ScNiCu2 [Cmcm] by ML-DFT-r2SCAN → phonon-limited resistivity at 300 K 13.8 μΩ cm
YAlSi [P-6m2] by ML-DFT-r2SCAN → phonon-limited resistivity at 300 K 23.4 μΩ cm
Al3Co2Ni12Pd12 [Cmcm] by ML-DFT-PBEsol → phonon-limited resistivity at 300 K 7.3 μΩ cm
MnCr3Ge2 [Pnma] by ML-DFT-PBEsol → phonon-limited resistivity at 300 K 129 μΩ cm
TiVW2 [R-3m] by ML-DFT-PBEsol → phonon-limited resistivity at 300 K 25.2 μΩ cm
SrPd2GaGe [P4/nmm] by ML-PBEsol with spin–orbit coupling → phonon-limited resistivity at 300 K 35.9 μΩ cm
Ti3NbC2N2 [R-3m] by ML-DFT-r2SCAN → phonon-limited resistivity at 300 K 23.1 μΩ cm
BaGeSi3 [I4mm] by ML-PBEsol with spin–orbit coupling → phonon-limited resistivity at 300 K 22.1 μΩ cm
Fe7Al2 [P-3m1] by ML-DFT-PBEsol → phonon-limited resistivity at 300 K 20.9 μΩ cm
In6Sn7 [R-3m] by ML-DFT-PBEsol → phonon-limited resistivity at 300 K 22.0 μΩ cm
Sr3In4Pb [Cmcm] by ML-DFT-r2SCAN → phonon-limited resistivity at 300 K 69 μΩ cm
Fe3Ga2Si2 [I4/mmm] by ML-DFT-r2SCAN → phonon-limited resistivity at 300 K 19.3 μΩ cm
RuAl3 [Pm-3m] by ML-DFT-r2SCAN → phonon-limited resistivity at 300 K 16.6 μΩ cm
Sc7Al17Ge6Ru9 [Imm2] by ML-DFT-r2SCAN → phonon-limited resistivity at 300 K 109 μΩ cm
CoMgGe [P4/nmm] by ML-DFT-PBEsol → phonon-limited resistivity at 300 K 16.9 μΩ cm
Ni4Pd5 [I4/mmm] by ML-DFT-PBEsol → phonon-limited resistivity at 300 K 3.65 μΩ cm
GaCr5Se8 [F-43m] by ML-DFT-PBEsol → phonon-limited resistivity at 300 K 116 μΩ cm
NdCo2Al [R-3m] by ML-DFT-r2SCAN → phonon-limited resistivity at 300 K 41.0 μΩ cm
Sc2Be [Pnma] by ML-DFT-r2SCAN → phonon-limited resistivity at 300 K 110 μΩ cm
BaZn2C2 [I4/mmm] by ML-DFT-r2SCAN → phonon-limited resistivity at 300 K 23.8 μΩ cm
BaNi2Ge2 [I4/mmm] by ML-DFT-r2SCAN → phonon-limited resistivity at 300 K 43.9 μΩ cm
YSiBi [P-62m] by ML-PBEsol with spin–orbit coupling → phonon-limited resistivity at 300 K 45.7 μΩ cm
ScTi2Ru [Immm] by ML-DFT-r2SCAN → phonon-limited resistivity at 300 K 26.8 μΩ cm
LaPdPt2 [Cmcm] by ML-DFT-r2SCAN → phonon-limited resistivity at 300 K 24.6 μΩ cm